Learned estimates of DFT results for materials that may not exist (not first-principles results).

| crystal | functional | remark | electron barrier height [eV] |
|---|---|---|---|
| NiSi(001) contact on ZnSb(001) | ML-r²SCAN+rVV10 with HSE06 band edges | this method failed a lab check | 0.53 |
| NbRh3(111) contact on V2Se9(110) | ML-r²SCAN+rVV10 with HSE06 band edges | this method failed a lab check | 0.81 |
| TiRu(100) contact on YNiSb(100) | ML-r²SCAN+rVV10 with HSE06 band edges | this method failed a lab check | 0.24 |
| Fm-3m YB12(111) on R-3m AgScO2(01-12) | ML-r²SCAN+rVV10 with HSE06 band edges | this method failed a lab check | 1.20 |
| DyH2(110) contact on RbSmSe2(10-14) | ML-r²SCAN+rVV10 with HSE06 band edges | this method failed a lab check; 4f levels left out | 0.12 |
| VH2(111) contact on AgScSe2(0001) | ML-r²SCAN+rVV10 with HSE06 band edges | this method failed a lab check | 1.26 |
| Ca(111) contact on HfS3(001) | ML-r²SCAN+rVV10 with HSE06 band edges | this method failed a lab check | 0.01 |
| P-3m1 Ni2In3(10-10) on I4/m Ba2CaWO6(110) | ML-r²SCAN+rVV10 with HSE06 band edges | this method failed a lab check | 0.74 |
| Pt(100) contact on cubic C(111) | ML-r²SCAN+rVV10 with HSE06 band edges | this method failed a lab check | 4.32 |
| Tl(10-11) contact on BaSe3(100) | ML-r²SCAN+rVV10 with HSE06 band edges | this method failed a lab check | 0.53 |
| HfW2(111) contact on SrMg2Sb2(0001) | ML-r²SCAN+rVV10 with HSE06 band edges | this method failed a lab check | 0.32 |
| Mn2Au(001) contact on Mg2PN3(100) | ML-r²SCAN+rVV10 with HSE06 band edges | this method failed a lab check | 2.90 |
| Ni2Si(001) contact on AlN(10-10) | ML-r²SCAN+rVV10 with HSE06 band edges | this method failed a lab check | 2.89 |
| WSi2(110) contact on MgF2(100) | ML-r²SCAN+rVV10 with HSE06 band edges | this method failed a lab check | 2.52 |
| Cu3Al(001) contact on ZnGa2Se4(001) | ML-r²SCAN+rVV10 with HSE06 band edges | this method failed a lab check | 1.12 |
| Pb(100) contact on BaSe(100) | ML-r²SCAN+rVV10 with HSE06 band edges | this method failed a lab check | 0.82 |
| WC(11-20) contact on Cu2MgSiSe4(110) | ML-r²SCAN+rVV10 with HSE06 band edges | this method failed a lab check | 1.18 |
| YbSi2(11-21) contact on YN(100) | ML-r²SCAN+rVV10 with HSE06 band edges | this method failed a lab check | -0.23 |
| PdAs2(110) contact on Y2GeO5(20-1) | ML-r²SCAN+rVV10 with HSE06 band edges | this method failed a lab check | 2.26 |
| TiN(100) contact on Xe(100) | ML-r²SCAN+rVV10 with HSE06 band edges | this method failed a lab check | 1.44 |
| LaH2(111) contact on GeSe(100) | ML-r²SCAN+rVV10 with HSE06 band edges | this method failed a lab check | 0.15 |
| MoSi2(101) contact on AlSb(111)B, coincidence cell 3 | ML-r²SCAN+rVV10 with HSE06 band edges | this method failed a lab check | 1.02 |
| P6322 Ni3N(0001) on F-43m SiGe(110) | ML-r²SCAN+rVV10 with HSE06 band edges | this method failed a lab check | 0.69 |
| Cu(111) contact on NiCl2(0001) | ML-r²SCAN+rVV10 with HSE06 band edges | this method failed a lab check | 1.23 |
| Im-3m V(100) on Pnma CaH2(011), fit 3 | ML-r²SCAN+rVV10 with HSE06 band edges | this method failed a lab check | 0.74 |
| NbP(001) contact on LaSeF(10-10) | ML-r²SCAN+rVV10 with HSE06 band edges | this method failed a lab check | 0.43 |
| P-3m1 PtSe2(0001) on Pnma LaYO3(100) | ML-r²SCAN+rVV10 with HSE06 band edges | this method failed a lab check | 4.45 |
| NbAs(001) contact on InSb(110) | ML-r²SCAN+rVV10 with HSE06 band edges | this method failed a lab check | -0.08 |
| SrPd5(11-21) contact on rhombohedral Al2O3(0001) | ML-r²SCAN+rVV10 with HSE06 band edges | this method failed a lab check | 4.60 |
| ZrTe(10-10) contact on InGaAs2(100) [zincblende (110)] | ML-r²SCAN+rVV10 with HSE06 band edges | this method failed a lab check | 0.19 |
| WTe2(001) contact on GeSe(100) | ML-r²SCAN+rVV10 with HSE06 band edges | this method failed a lab check | 1.01 |
| P63/mmc Ru(0001) on I-42d MgGeP2(001) | ML-r²SCAN+rVV10 with HSE06 band edges | this method failed a lab check | 1.17 |